Surrogate-model predictions for possibly hypothetical materials (not simulated directly):

Formula, Method, Remark, Electron barrier from the first layer into the second [eV]
"In₀.₁₂₅Ga₀.₈₇₅As₀.₇₅P₀.₂₅/Hg₀.₂₅Zn₀.₇₅S₀.₁₂₅Se₀.₈₇₅ interface, pseudomorphic on GaAs(001)", ML-HSE06+SOC, this method failed a lab check, -0.39
"Al₀.₃₇₅In₀.₆₂₅As/Ga₀.₅Al₀.₅As₀.₇₅Sb₀.₂₅ interface, pseudomorphic on InP(001)", ML-HSE06+SOC, this method failed a lab check, 0.44
"cadmium selenide/Hg₀.₀₆₂₅Cd₀.₇₅Mg₀.₁₈₇₅Se interface, pseudomorphic on Cd₀.₃₁₂₅Mg₀.₆₈₇₅Se₀.₅Te₀.₅(001)", ML-HSE06+SOC, this method failed a lab check, 0.13
"Ga₀.₆₈₇₅In₀.₃₁₂₅As/MgTe₀.₁₂₅Se₀.₈₇₅ interface, pseudomorphic on InP(001)", ML-HSE06+SOC, this method failed a lab check, 1.00
"Cd₀.₈₁₂₅Zn₀.₁₈₇₅S/AlP₀.₁₈₇₅As₀.₈₁₂₅ interface, pseudomorphic on InP(001)", ML-HSE06+SOC, this method failed a lab check, 0.52
In0.0625Ga0.9375As0.625P0.375/Cd0.375Mg0.625S0.3125Se0.6875 on Zn0.5Cd0.5Se(001), ML-HSE06+SOC, this method failed a lab check, 0.18
"In₀.₃₇₅Al₀.₁₂₅Ga₀.₅P/In₀.₂₅Al₀.₃₇₅Ga₀.₃₇₅As interface, pseudomorphic on GaAs(001)", ML-HSE06+SOC, this method failed a lab check, -0.17
"Ga₀.₈₇₅In₀.₁₂₅Sb/gallium antimonide interface, pseudomorphic on Al₀.₁₂₅Ga₀.₈₇₅Sb(110)", ML-HSE06+SOC, this method failed a lab check, 0.05